Estimates, from a fitted model

Columns: ML-estimated Young's modulus [GPa]; ML-estimated heat conductivity [W/mK]
NbV2 is 110 14.2
O4PbYb2 is 120 2.63
Tb2Ho0.75Yb1.25Lu2Se6O21 (C2/m) is 100 2.10
Cu2NiO3 is 140 6.6
K2PtP2O5 is 43 2.59
Eu2S3 is 80 1.92
AlAuB is 170 51
Te12Co is 44 0.91
Ta0.3V0.7C is 480 28.1
Ce0.5La0.5Fe4As12 is 210 3.67
Ca6CdSiSb6 is 58 0.98
As2BaO8Pt is 79 2.81
In3Mo2O16Sb3 is 100 2.05
CoGe0.9Si0.1 is 220 12.4
Al5Co4Mn is 250 35.2
As4Ni5O15 is 160 6.4